lead titanate/Sr<sub>x</sub>Pb<sub>1−x</sub>TiO<sub>3</sub> (x = 0.5), pseudomorphic on LaScO<sub>3</sub>(001) was studied in an ML model of a dielectric-dependent hybrid + SOC (remark: this method failed a lab check), where its electron barrier from PbTiO<sub>3</sub> into Sr<sub>0.5</sub>Pb<sub>0.5</sub>TiO<sub>3</sub> equals 0.1 eV. Within an ML model of a dielectric-dependent hybrid + SOC, K<sub>0.5</sub>Ag<sub>0.5</sub>Nb<sub>0.5</sub>Sb<sub>0.5</sub>O<sub>3</sub>/potassium tantalate, pseudomorphic on KTaO<sub>3</sub>(001) (remark: this method failed a lab check) is found to have an electron barrier from K<sub>0.5</sub>Ag<sub>0.5</sub>Nb<sub>0.5</sub>Sb<sub>0.5</sub>O<sub>3</sub> into KTaO<sub>3</sub> of -0.4 eV. lead hafnate/potassium tantalate, pseudomorphic on Ba<sub>0.5</sub>Pb<sub>0.5</sub>TiO<sub>3</sub>(001) was studied in an ML model of a dielectric-dependent hybrid + SOC (remark: this method failed a lab check), where its electron barrier from PbHfO<sub>3</sub> into KTaO<sub>3</sub> equals -0.3 eV. Within an ML model of a dielectric-dependent hybrid + SOC, LaAl0.5Lu0.5O3/BaZrO3 on K0.5Ag0.5NbO3(001) (remark: this method failed a lab check) is found to have an electron barrier from LaAl<sub>0.5</sub>Lu<sub>0.5</sub>O<sub>3</sub> into BaZrO<sub>3</sub> of -2.0 eV. Ca0.5Pb0.5HfO3/Ba0.5Pb0.5HfO3 on Ca0.5Pb0.5HfO3(001) was studied in an ML model of a dielectric-dependent hybrid + SOC (remark: this method failed a lab check), where its electron barrier from Ca<sub>0.5</sub>Pb<sub>0.5</sub>HfO<sub>3</sub> into Ba<sub>0.5</sub>Pb<sub>0.5</sub>HfO<sub>3</sub> equals -0.8 eV. lanthanum aluminate/barium titanate, pseudomorphic on K<sub>0.5</sub>Na<sub>0.5</sub>NbO<sub>3</sub>(001) was studied in an ML model of a dielectric-dependent hybrid + SOC (remark: this method failed a lab check), where its electron barrier from LaAlO<sub>3</sub> into BaTiO<sub>3</sub> equals -1.9 eV. β-Al<sub>0.5</sub>In<sub>0.25</sub>Ga<sub>1.25</sub>O<sub>3</sub>/β-Al<sub>x</sub>In<sub>1−x</sub>GaO<sub>3</sub> (x = 0.5), pseudomorphic on β-Al<sub>1.25</sub>In<sub>0.5</sub>Ga<sub>0.25</sub>O<sub>3</sub>(001) was studied in an ML model of a dielectric-dependent hybrid + SOC (remark: this method failed a lab check), where its electron barrier from β-Al<sub>0.5</sub>In<sub>0.25</sub>Ga<sub>1.25</sub>O<sub>3</sub> into β-Al<sub>0.5</sub>In<sub>0.5</sub>GaO<sub>3</sub> equals -0.2 eV. Within an ML model of a dielectric-dependent hybrid + SOC, β-Ga<sub>2</sub>O<sub>3</sub>/β-(Al<sub>x</sub>Ga<sub>1−x</sub>)<sub>2</sub>O<sub>3</sub> (x = 0.625), pseudomorphic on β-Al<sub>0.75</sub>In<sub>0.5</sub>Ga<sub>0.75</sub>O<sub>3</sub>(010) (remark: this method failed a lab check) is found to have an electron barrier from β-Ga<sub>2</sub>O<sub>3</sub> into β-Al<sub>1.25</sub>Ga<sub>0.75</sub>O<sub>3</sub> of 1.2 eV.